These calculated values have been blurred a little, so none is exact

Al on Si's site next to Se on Si's site in diamond cubic Si (Fd-3m) was studied in approximate HSE06 hybrid DFT, where its pair binding energy (positive if bound) for neutral defects equals 1.98 eV.
The C–Ta complex (C_S–Ta_W) in 2H-tungsten disulfide was studied in approximate HSE06 hybrid DFT, where its (−/2−) thermodynamic transition level above the valence band edge equals 0.75 eV.
Within approximate HSE06 hybrid DFT, the Ga–Zn complex (Ga_Al–Zn_Al) in 2H-aluminum nitride is found to have a pair binding energy (positive if bound) for (Ga_Al-Zn_Al)^- from Ga_Al^0 + Zn_Al^- of 0.2 eV.
Within approximate HSE06 hybrid DFT, the F–La complex (F_O–La_Al) in alpha-alumina is found to have a pair binding energy (positive if bound) for (F_O-La_Al)^- from F_O^- + La_Al^0 of 1.66 eV.
The Be–P complex (Be_C–P_C) in cubic diamond (carbon) was studied in approximate HSE06 hybrid DFT, where its pair binding energy (positive if bound) for (Be_C-P_C)^0 from Be_C^- + P_C^+ equals 1.89 eV.
Within approximate HSE06 hybrid DFT, the Cu–vacancy complex (Cu_Ga–V_As) in cubic gallium arsenide is found to have a (+/−) thermodynamic transition level above the valence band edge of 1.03 eV.
Within approximate r2SCAN meta-GGA, N hopping between interstitial positions in zincblende gallium antimonide (F-43m, no. 216) (q = -1) (remark: r2SCAN's barrier changed by -0.35 eV from the smaller supercell to the larger, so it may not be converged in the cell's size; The final single points moved r2SCAN's barrier by +0.31 eV, so it depends on the k-points, or on which electronic state a run finds) is found to have an energy barrier for three-dimensional migration of 1.17 eV.
Within approximate HSE06 hybrid DFT, the Si–vacancy complex (Si_Ga–V_P) in zincblende gallium phosphide (remark: Si_Ga–v_P can rearrange into a lower defect) is found to have a (0/−) thermodynamic transition level below the conduction band edge of 1.08 eV.
In on Ga's site next to Sn on Ga's site in beta-Ga2O3 (C2/m) was studied in approximate HSE06 hybrid DFT, where its pair binding energy (positive if bound) for (In_Ga-Sn_Ga)^+ from In_Ga^0 + Sn_Ga^+ equals -0.42 eV.
The C–Sn complex (C_Si–Sn_Si) in quartz (silica) (P3_221, no. 154) was studied in approximate HSE06 hybrid DFT (remark: the host may rearrange around C_Si–Sn_Si(-2)), where its pair binding energy (positive if bound) for (C_Si-Sn_Si)^2- from C_Si^0 + Sn_Si^- + e⁻ equals 3.26 eV.
The F–In complex (F_O–In_Sn) in rutile tin dioxide (P4_2/mnm, no. 136) was studied in approximate HSE06 hybrid DFT, where its pair binding energy (positive if bound) for p-type limit, EF = Ev equals 0.59 eV.
The P–H complex (P_C–H_i) in 4H-silicon carbide (P6_3mc, no. 186) was studied in approximate HSE06 hybrid DFT, where its (2+/0) thermodynamic transition level above the valence band edge equals 1.1 eV.
Within approximate HSE06 hybrid DFT, W incorporated on the In sublattice (W_In) in monoclinic IGZO (P2/m, no. 10) (atomically ordered alloy) (remark: W_In(+3) may not be converged) is found to have a (3+/2+) thermodynamic transition level below the conduction band edge of 0.92 eV.
Within approximate HSE06 hybrid DFT, the La–W complex (La_Hf–W_Hf) in monoclinic HZO (Pc, no. 7) (atomically ordered alloy) (remark: some electrons of La_Hf–W_Hf(-4) may be the host's own; some electrons of La_Hf–W_Hf(-5) may be the host's own; La_Hf–W_Hf(-5) may not be converged) is found to have a (4−/5−) thermodynamic transition level above the valence band edge of 5.38 eV.
The Lu–Sr complex (Lu_Hf–Sr_Hf) in monoclinic hafnium oxide was studied in approximate HSE06 hybrid DFT (remark: the host may rearrange around Lu_Hf–Sr_Hf(-1)), where its (−/3−) thermodynamic transition level below the conduction band edge equals 3.96 eV.
Within approximate r2SCAN meta-GGA, Ru migration by the interstitial mechanism in BN (F-43m) (zinc-blende, charge +1, unpaired electrons: 1) is found to have an energy barrier for three-dimensional migration of 2.15 eV.
Ge on La's site next to Ge on La's site in hexagonal La2O3 (P-3m1) was studied in approximate HSE06 hybrid DFT, where its pair binding energy (positive if bound) for (Ge_La-Ge_La)^2+ from Ge_La^+ + Ge_La^+ equals -0.05 eV.
La hopping between interstitial positions in garnet YAG (Ia-3d, no. 230) (q = +3) was studied in approximate r2SCAN meta-GGA (remark: r2SCAN's barrier changed by -0.34 eV from the smaller supercell to the larger, so it may not be converged in the cell's size; In r2SCAN a form with the displaced host atom further from the guest, or the host further rearranged, lies up to 0.4 eV below the lowest compact form), where its energy barrier for three-dimensional migration equals 2.23 eV.
The O–W complex (O_S–W_Mo) in molybdenite (molybdenum disulfide) (P6_3/mmc, no. 194) was studied in approximate HSE06 hybrid DFT, where its pair binding energy (positive if bound) for n-type limit, EF = Ec equals -0.14 eV.
Cr hopping between interstitial positions in monoclinic zirconia (P2_1/c, no. 14) (q = +3, unpaired electrons: 3) was studied in approximate r2SCAN meta-GGA, where its ΔEm ([1 0 1] direction) equals 2.48 eV.
Si on Sc's site next to Zr on Sc's site in cubic Sc2O3 (Ia-3) was studied in approximate HSE06 hybrid DFT, where its pair binding energy (positive if bound) for n-type limit, EF = Ec equals 0.21 eV.
The P–vacancy complex (P_Si–V_O) in zircon-type hafnium silicate was studied in approximate HSE06 hybrid DFT, where its pair binding energy (positive if bound) for (P_Si-V_O)^3+ from P_Si^+ + V_O^2+ equals -0.9 eV.
Within approximate r2SCAN meta-GGA, Sb hopping between interstitial positions in fluorite-type calcium fluoride (Fm-3m, no. 225) (q = +3) (remark: 4 of the search's elastic bands or relaxations gave no result, which could hide a lower path; r2SCAN's barrier changed by -0.60 eV from the smaller supercell to the larger, so it may not be converged in the cell's size) is found to have an energy barrier for three-dimensional migration of 2.23 eV.
Within approximate HSE06 hybrid DFT, the Ag–vacancy complex (Ag_Zn–V_Zn) in zincblende zinc sulfide (remark: Ag_Zn–v_Zn can rearrange into a lower defect) is found to have a pair binding energy (positive if bound) for (Ag_Zn-V_Zn)^2- from Ag_Zn^- + V_Zn^- of 0.26 eV.
Within approximate HSE06 hybrid DFT, B on Mg's site next to Ga on Mg's site in MgO (Fm-3m) (remark: B_Mg–Ga_Mg(-2) has rearranged away from the named sites) is found to have a (0/2−) thermodynamic transition level above the valence band edge of 6.04 eV.
Within approximate HSE06 hybrid DFT, F hopping between interstitial positions in anatase titanium dioxide (I4_1/amd, no. 141) (q = -1) is found to have an energy barrier for three-dimensional migration of 0.79 eV.
Within approximate HSE06 hybrid DFT, the Si–vacancy complex (Si_In–V_In) in bixbyite indium oxide (remark: the host may rearrange around Si_In–v_In(+2); the host may rearrange around v_In(+1)) is found to have a pair binding energy (positive if bound) for (Si_In-V_In)^2+ from Si_In^+ + V_In^+ of 1.4 eV.
Within approximate HSE06 hybrid DFT, He hopping between interstitial positions in bulk 2H-tungsten diselenide (P6_3/mmc, no. 194) (q = 0) is found to have a migration barrier in the (0 0 1) plane of 1.14 eV.